Surrogate-model predictions

2H-WS2 (space group P63/mmc), Ag on W's site next to interstitial H by ML-estimated HSE06 -> binding energy (positive if they attract) (Ag_W(-2) + H_i(0) → Ag_W–H_i(-2)) 1.64 eV
hexagonal BN, (F_i–N_B) defect complex by ML-HSE06 -> binding energy (positive if they attract) (between neutral defects) 3.95 eV